At the ML-r2SCAN meta-GGA level, Sr3Al2TeWO12 (space group Fm-3m) (remark: without LO-TO splitting) shows a top zone-centre optical mode of 865 cm⁻¹. According to ML-r2SCAN meta-GGA, the Rh_Si + Si_Rh antisite pair in Rh3Si (space group Pnma) (charge: 0) has a site-exchange energy for two neighboring atoms of 2.06 eV.